Estimates, from a fitted model

Columns: ML-estimated optical refractive index; ML-estimated band gap [eV]
Na6S2IO8F: 1.50 5.81
Zn1.002Te0.7275O0.2425Sb0.028: 2.82 1.27
Li8TiO6: 1.83 4.52
Be2CdTe3 (Pnma): 2.73 2.60
NaAuC2N2: 1.75 3.36
Fe2Cu3H2O7: 2.34 2.07
Nb0.3Ta0.7BO4: 2.21 4.48
NdHoO3: 2.08 5.35
RbCdFe2F7: 1.50 4.47
(NF4)2SnCl4: 1.57 3.81
Na2ZnPdCl8: 1.81 2.10
BeCuH6N2F4: 1.49 3.70
Na3MgSi2ClO6: 1.53 6.33
LiW(GeO3)2: 1.89 2.69
Ba3Al2(OH)12: 1.63 5.71
Ba0.31Sr0.31Ca0.3572Mg0.0228F2: 1.46 10.24
SbF5 (antimony(V) fluoride): 1.38 6.38
Ca0.3929Cd0.0122Sr0.336Ba0.259F2: 1.45 9.86
Nb1.07S1.7O0.3: 3.31 0.41
SrSO3 (strontium sulphite): 1.70 5.81
Sr2Ca0.2Zn0.8O3: 1.89 4.34
Ca0.38Co0.062Sr0.248Ba0.31F2: 1.44 5.63
KAsS2: 2.18 2.23
Na2PrI3O7: 1.87 3.35
RbIn(SiO3)2: 1.67 5.14
CsTa(VO4)2: 1.97 2.64
LiCs2AlAgF7: 1.47 5.54
CsGaSnO4: 1.71 4.20
In5BrS7: 2.56 2.18
BeZn3H14Cl6O8: 1.58 6.19
Na2WF6: 1.41 2.58
Ni(NH3)2Cl2: 1.68 3.59